Surrogate-model predictions for materials that may not exist (not calculations).

ML-HSE06 + spin-orbit coupling predicts that O0.53125Pt0.40625Sn0.0625/In0.0625Al0.9375As on Ge0.9Sn0.1(001) (remark: this method failed a lab check) has a conduction-band edge of In0.0625Al0.9375As above that of O0.53125Pt0.40625Sn0.0625 of 0.52 eV.
ML-HSE06 + spin-orbit coupling predicts that the interface of AlxGa1−xAs (x = 0.125) with Al0.125Ga0.875As0.5625P0.4375, (001) orientation, at the in-plane lattice constant of In0.25Al0.75As (remark: this method failed a lab check) has a conduction-band edge of Al0.125Ga0.875As0.5625P0.4375 above that of Al0.125Ga0.875As of 0.21 eV.
ML-HSE06 + spin-orbit coupling predicts that GaAs/GaP on Al0.6875Ga0.3125P(110) (remark: this method failed a lab check) has a conduction-band edge of GaP above that of GaAs of 0.23 eV.
ML-HSE06 + spin-orbit coupling predicts that the interface of In0.625Ga0.375As0.375P0.625 with Al0.6875Ga0.3125As0.5Sb0.5, (001) orientation, at the in-plane lattice constant of In0.625Al0.375As (remark: this method failed a lab check) has a conduction-band edge of Al0.6875Ga0.3125As0.5Sb0.5 above that of In0.625Ga0.375As0.375P0.625 of 0.80 eV.
ML-HSE06 + spin-orbit coupling predicts that the interface of Cd0.375Mg0.625S0.0625Te0.9375 with HgxCd1−xTe (x = 0.4375), (001) orientation, at the in-plane lattice constant of Hg0.5Cd0.5Te (remark: this method failed a lab check) has a conduction-band edge of Hg0.4375Cd0.5625Te above that of Cd0.375Mg0.625S0.0625Te0.9375 of -1.02 eV.
ML-HSE06 + spin-orbit coupling gives the interface of GaSb with In0.8125Ga0.1875As0.875Sb0.125, (001) orientation, at the in-plane lattice constant of InAs (remark: this method failed a lab check) a conduction-band edge of In0.8125Ga0.1875As0.875Sb0.125 above that of GaSb of -0.89 eV.
ML-HSE06 + spin-orbit coupling gives the interface of ZnxCd1−xSe (x = 0.375) with In0.6875Al0.0625Ga0.25As0.75Sb0.25, (001) orientation, at the in-plane lattice constant of GaP (remark: this method failed a lab check) a conduction-band edge of In0.6875Al0.0625Ga0.25As0.75Sb0.25 above that of Zn0.375Cd0.625Se of -0.09 eV.
ML-HSE06 + spin-orbit coupling gives the interface of InxGa1−xP (x = 0.3125) with MgSe1−xTex (x = 0.125), (001) orientation, at the in-plane lattice constant of Al0.9375Ga0.0625As (remark: this method failed a lab check) a conduction-band edge of MgSe0.875Te0.125 above that of In0.3125Ga0.6875P of 0.18 eV.